Output of a DFT surrogate for materials that may not exist (not calculations).

We ran ML-r2SCAN on LaNbAlOx glass (La:Nb:Al = 48:33:19) (remark: a learned potential made the glass) and found that its static dielectric constant ε0 is 21.
When Co–Mo glass (65 at.% Co and 35 at.% Mo) is calculated with ML-r2SCAN (remark: a learned potential made the glass), the mass density (ρ) is 9.5 g/cc.